A fitted model's guesses for possibly hypothetical materials (not calculations)

ML-DFT-r2SCAN run on InAu₃Pd₄Y₂ (P-4m2, #115) finished: r.m.s. Fermi speed = 5.7 ×10⁵ m/s
ML-DFT-r2SCAN run on Ni₄ZnCaSb₃P (Cmmm, #65) finished: bare conduction-electron plasma energy E_p = 3.8 eV
ML-HSE06 with spin–orbit coupling run on GaAs/Al0.75Ga0.25As0.875P0.125 on InP(001) finished: estimated E_g(Al₀.₇₅Ga₀.₂₅As₀.₈₇₅P₀.₁₂₅) = 1.5 eV
ML-DFT-r2SCAN run on Ga₂Au₅Ni (Pbam, #55) finished: imaginary dielectric function ε_2(633 nm) = 21
ML-r2SCAN+rVV10 with HSE06 band edges run on cubic LaAlO₃ (110)/KNiF₃ (100) stack finished: conduction band offset ΔE_c (positive if lower in KNiF₃) = 0.0 eV
ML-DFT-r2SCAN run on CoGeAs (Pmn2₁, #31) finished: spin polarization ratio at the Fermi energy (absolute value) = 2 %
ML-DFT-r2SCAN run on Ru₅GeMn₆ (Immm, #71) finished: interband imaginary permittivity ε″ at 0.5 eV = 71
ML-r2SCAN+U run on RaMnP₂O₈ (C2/m, #12) finished: estimated change in the smallest direct energy gap per unit volumetric strain = -3.7 eV
ML-DFT-r2SCAN run on spinel monocalcium ferrite, evaluated at temperature T = 300 K finished: lattice contribution to the thermal conductivity = 7 W/mK
ML-DFT-r2SCAN run on CoV₂Si (Ama2, #40) finished: R at λ = 650 nm = 61 %
ML-DFT-r2SCAN run on PuCoPb₂O₆ (C2/m, #12) finished: magnetic moment = 0.37 μB per atom
ML-DFT-r2SCAN run on Cu₂Ni₂Ge₃ (Cmmm, #65) finished: R at λ = 450 nm = 53 %